Estimates for ideal, clean interfaces

crystal & method & work of separation [J/m²] \\
\hline
Bi$_4$Se$_3$(0001) covered by Ti$_2$O(0001) & ML-predicted r²SCAN+rVV10 & 2.9 \\